Surrogate-model predictions for possibly hypothetical materials

We ran ML-r2SCAN meta-GGA on the (11-20) surface of Li2CdO2 (P63) and found that its valence band maximum below the vacuum level is 4.97 eV.

When a (001)-oriented surface of monoclinic LaNb(VO₄)₂(SO₄) (Cc, #9) is calculated with ML-r2SCAN+rVV10, the valence band maximum below the vacuum level is 8.32 eV.

We ran ML-r2SCAN+rVV10 on the (01-12) surface of KAu31S16 (R-3m) and found that its valence band maximum below the vacuum level is 5.71 eV.

We ran ML-r2SCAN meta-GGA on a (110)-oriented surface of tetragonal ScAgHfSe₄ (P4₁22, #91) and found that its valence band maximum below the vacuum level is 5.70 eV.

When the (01-12) surface of Hf2BP7F24 (R3m) is calculated with ML-r2SCAN+rVV10, the valence band maximum below the vacuum level is 6.42 eV.

When a (11-2)-oriented surface of monoclinic Nd₂FeAlO₆ (P2₁/c, #14) is calculated with ML-r2SCAN meta-GGA (remark: 4f levels left out), the valence band maximum below the vacuum level is 5.67 eV.

When a (110)-oriented surface of orthorhombic CsCaInS₃ (Cmcm, #63) is calculated with ML-r2SCAN meta-GGA, the valence band maximum below the vacuum level is 4.57 eV.

We ran ML-r2SCAN meta-GGA on a (010)-oriented surface of triclinic calcium pyrotantalate (Ca₂Ta₂O₇) (P-1, #2) and found that its valence band maximum below the vacuum level is 7.03 eV.

When a (11-20)-oriented surface of trigonal CaZn₂F₆ (P-31m, #162) is calculated with ML-r2SCAN+rVV10, the valence band maximum below the vacuum level is 8.20 eV.

We ran ML-r2SCAN meta-GGA on the (01-12) surface of CdSeO3 (R-3) and found that its valence band maximum below the vacuum level is 6.40 eV.

When a (20-1)-oriented surface of monoclinic LiYH₄ (P2₁/m, #11) is calculated with ML-r2SCAN meta-GGA, the valence band maximum below the vacuum level is 5.35 eV.

We ran ML-r2SCAN+rVV10 on a (210)-oriented surface of orthorhombic Ba₃VBS₇ (Pnma, #62) and found that its valence band maximum below the vacuum level is 5.06 eV.